These calculated values have been blurred a little, so none is exact

Within approximate HSE06, C on O's site next to interstitial H in α-Al2O3 (space group R-3c) is found to have a binding energy Eb (neutral defects, positive means attraction) of 5.05 eV.
Within approximate HSE06, a phosphorus–vacancy defect pair (P_{Si}–V_{Si}) in zinc-blende Si0.5Ge0.5 (chemically ordered alloy) (remark: P_Si–v_Si can rearrange into a lower defect; P_Si(+1) can rearrange into a lower defect) is found to have a binding energy Eb (P_{Si}^{•} + V_{Si}′ ⇌ (P_{Si}–V_{Si})^{×}, positive means attraction) of 0.18 eV.
Within approximate HSE06, a fluorine–vacancy defect pair (F_{O}–V_{Zr}) in monoclinic ZrO2 (space group P2_1/c, No. 14) (remark: F_O–v_Zr can rearrange into a lower defect; v_Zr can rearrange into a lower defect) is found to have a binding energy Eb (F_{O}^{•} + V_{Zr}′′′′ ⇌ (F_{O}–V_{Zr})′′′, positive means attraction) of 0.87 eV.
Within approximate HSE06, C on N's site next to Li on Ga's site in wurtzite GaN (space group P63mc) (remark: C_N–Li_Ga can rearrange into a lower defect) is found to have a binding energy Eb (C_{N}′ + Li_{Ga}′ ⇌ (C_{N}–Li_{Ga})′′, positive means attraction) of 0.04 eV.
Y on Hf's site next to Y on Hf's site in HfZrO4 (space group Pc) (an ordered alloy) was studied in approximate HSE06, where its binding energy Eb (Y_{Hf}′ + Y_{Hf}′ ⇌ (Y_{Hf}–Y_{Hf})′′, positive means attraction) equals -0.26 eV.
Within approximate r2SCAN, Li_{i} diffusion in bulk 2H-WSe2 (space group P6_3/mmc, No. 194) (q=+1) is found to have an E_mig within the (0 0 1) plane of 0.95 eV.
Within approximate HSE06, a boron–carbon defect pair (B_{Si}–C_{i}) in 4H-SiC is found to have a binding energy Eb (B_{Si}′ + C_{i}^{••} ⇌ (B_{Si}–C_{i})^{•}, positive means attraction) of 3.79 eV.
A gallium–magnesium defect pair (Ga_{Zn}–Mg_{Zn}) in Ga1 In1 O4 Zn1 (space group P2/m, No. 10) (chemically ordered alloy) was studied in approximate HSE06, where its binding energy Eb (Fermi energy at mid-gap, positive means attraction) equals 0.46 eV.
Within approximate HSE06, a silver–vacancy defect pair (Ag_{Zn}–V_{S}) in zinc-blende ZnS (space group F-43m, No. 216) is found to have a binding energy Eb (neutral defects, positive means attraction) of 1.98 eV.
Within approximate r2SCAN, titanium-vacancy-assisted migration of titanium-site ruthenium in C54 TiSi2 (space group Fddd, No. 70) is found to have a migration energy barrier along the [0 1 1] direction of 3.84 eV.
An arsenic–silicon defect pair (As_{B}–Si_{B}) in c-BAs was studied in approximate HSE06, where its binding energy Eb (As_{B}^{••} + Si_{B}^{•} ⇌ (As_{B}–Si_{B})^{•••}, positive means attraction) equals -0.81 eV.
Within approximate HSE06, a vacancy–vacancy defect pair (V_{O}–V_{O}) in N2 O1 Si2 (space group Cmc2_1, No. 36) is found to have a binding energy Eb (V_{O}′ + V_{O}^{×} ⇌ (V_{O}–V_{O})′, positive means attraction) of 0.29 eV.
C_{i} diffusion in wurtzite ZnO (space group P6_3mc, No. 186) (q=+2) was studied in approximate HSE06, where its E_mig within the (0 0 1) plane equals 1.61 eV.
Within approximate HSE06, a lithium–vacancy defect pair (Li_{Be}–V_{O}) in α-BeO (remark: some electrons of Li_Be–v_O(-4) may be the host's own; Li_Be–v_O(-4) has rearranged away from the named sites; Li_Be–v_O(-4) may not be converged; v_O(-3) has rearranged away from the named sites) is found to have a binding energy Eb (Li_{Be}′ + V_{O}′′′ ⇌ (Li_{Be}–V_{O})′′′′, positive means attraction) of -1.04 eV.
Within approximate HSE06, a lutetium–tungsten defect pair (Lu_{Hf}–W_{Hf}) in monoclinic HfO2 (space group P2_1/c, No. 14) is found to have a binding energy Eb (neutral defects, positive means attraction) of 2.95 eV.
Within approximate HSE06, a carbon–vacancy defect pair (C_{B}–V_{N}) in B1 N1 (space group F-43m, No. 216) (remark: C_B–v_N can rearrange into a lower defect) is found to have a (+/0) defect level above the top of the valence band of 3.69 eV.
Within approximate r2SCAN, Cl_{i} diffusion in zircon-type HfSiO4 (space group I4_1/amd, No. 141) (q=+1) (remark: The lowest form's or the saddle's largest moves, in the smaller cell and then in HSE06, add up to over 0.8 Å, so HSE06's value is less sure) is found to have a migration energy barrier along the [0 0 1] direction of 0.19 eV.
A tin–tin defect pair (Sn_{C}–Sn_{C}) in C (space group Fd-3m, No. 227) was studied in approximate HSE06 (remark: Sn_C–Sn_C(+2) may not be converged), where its binding energy Eb (Sn_{C}^{×} + Sn_{C}^{×} + 2 h⁺ ⇌ (Sn_{C}–Sn_{C})^{••}, positive means attraction) equals -1.3 eV.
Within approximate HSE06, a phosphorus–vacancy defect pair (P_{Si}–V_{Zr}) in O4 Si1 Zr1 (space group I4_1/amd, No. 141) (remark: the host may rearrange around P_Si–v_Zr(+1); P_Si–v_Zr can rearrange into a lower defect; the host may rearrange around v_Zr(0)) is found to have a binding energy Eb (P_{Si}^{•} + V_{Zr}^{×} ⇌ (P_{Si}–V_{Zr})^{•}, positive means attraction) of 0.5 eV.
Within approximate HSE06, a zirconium–zirconium defect pair (Zr_{Sc}–Zr_{Sc}) in cubic Sc2O3 is found to have a binding energy Eb (Zr_{Sc}′ + Zr_{Sc}^{•} ⇌ (Zr_{Sc}–Zr_{Sc})^{×}, positive means attraction) of 0.9 eV.
N on O's site next to Si on Ga's site in beta-Ga2O3 (space group C2/m) was studied in approximate HSE06, where its binding energy Eb (N_{O}^{•} + Si_{Ga}^{•} ⇌ (N_{O}–Si_{Ga})^{••}, positive means attraction) equals -0.34 eV.
A magnesium–vacancy defect pair (Mg_{Ga}–V_{Ga}) in zinc-blende GaAs was studied in approximate HSE06 (remark: Mg_Ga–v_Ga(0) can rearrange into a lower defect; the host may rearrange around Mg_Ga–v_Ga(0); Mg_Ga–v_Ga can rearrange into a lower defect), where its (0/2−) defect level above the top of the valence band equals 0.89 eV.
Li migration by the interstitial mechanism in GeO2 (space group P3121) (α-quartz, charge +1) was studied in approximate r2SCAN, where its migration energy barrier along the [0 0 1] direction equals 0.12 eV.
A beryllium–titanium defect pair (Be_{Al}–Ti_{Al}) in 2H-AlN was studied in approximate HSE06, where its binding energy Eb (Be_{Al}^{×} + Ti_{Al}^{•} ⇌ (Be_{Al}–Ti_{Al})^{•}, positive means attraction) equals 0.22 eV.